# Output of a DFT surrogate for known or invented materials (not simulated directly)

compound  space group  case  method  surface energy [J/m²]
Tb2Ir2Tl  C2/c  (11-1) surface  ML-r2SCAN  1.19